Estimates, from a fitted model

# ML-estimated elastic modulus [gigapascals]; ML-estimated bulk modulus B [GPa]; ML-estimated Debye temperature [K]; ML-estimated formation enthalpy [eV atom⁻¹]; ML-estimated atomic volume [Å³]
Ag3S (P-31m, no. 162): 54, 71, 179, -0.05, 18.14
CrPdAl: 157, 136, 362, -0.43, 14.38
CoVLiO4: 125, 100, 520, -2.16, 10.55
CuCdIn0.95Al0.05Se3 (F-43m, no. 216): 51, 56, 199, -0.58, 25.4
Pr3Re0.4Cl0.6O8: 104, 110, 338, -2.88, 15.11
Co2Al: 194, 166, 473, -0.32, 11.69
Sn4Ca: 51, 46.4, 194, -0.38, 27.0
ScGePO6: 211, 152, 651, -2.79, 10.90